Ba3MgMn3O10 in C2/c
functional: ML-HSE06
electronic permittivity: 4.54

Ni3B on ZnO(0001)
functional: ML-r²SCAN with HSE06 band edges
remark: this method failed a lab check
electron barrier: -0.06 eV

amorphous Ge26S13Se61
functional: ML-r²SCAN+rVV10
remark: a learned potential made the glass
Young's modulus: 13.1 GPa

Y5Ge3C in P63/mcm, Y–C antisite pair, charge: 0
functional: ML-r²SCAN
energy to exchange two nearby atoms: 4.93 eV

F-43m TbNiSb(110) on Cmcm CaPtO3(110)
functional: ML-r²SCAN+rVV10 with HSE06 band edges
remark: 4f levels left out
valence offset (film less substrate): 1.03 eV

Be2B2O5 in Ima2
functional: ML-HSE06
predicted band gap: 7.20 eV

amorphous As55Sr42Ti3 oxynitride with 28% N
functional: an ML model of a learned potential
density: 4.28 g/cm³

C9H7N5 in P-1
functional: ML-HSE06
predicted band gap: 4.01 eV

Fe (100)/Ca2SnO4 (010)
functional: ML-r²SCAN+rVV10 with HSE06 band edges
remark: this method failed a lab check
electron barrier: 0.97 eV

TaNS in P213
functional: ML-HSE06
electronic permittivity: 10.5

amorphous Zr oxynitride with 61% N
functional: ML-r²SCAN+rVV10
remark: a learned potential made the glass
formation energy: -2.41 eV/atom

Mo75Si25 glass (ρ = 2.651 g/cm³)
functional: ML-r²SCAN+rVV10
remark: a learned potential made the glass
formation energy: 0.17 eV/atom

amorphous Si0.83La0.17O1.465N0.3
functional: ML-HSE06
remark: a learned potential made the glass
predicted gap with tail states: 4.76 eV

film of HfSi on GaN (0001)
functional: ML-r²SCAN with HSE06 band edges
remark: this method failed a lab check
electron barrier: 0.51 eV

Mg(ClO3)2·2H2O in P21/c
functional: ML-r²SCAN+rVV10
remark: without LO-TO splitting
highest zone-center phonon: 3644 cm-1

amorphous (SiO2)0.87(Ga2O3)0.13
functional: ML-r²SCAN
remark: a learned potential made the glass
static dielectric constant: 4.74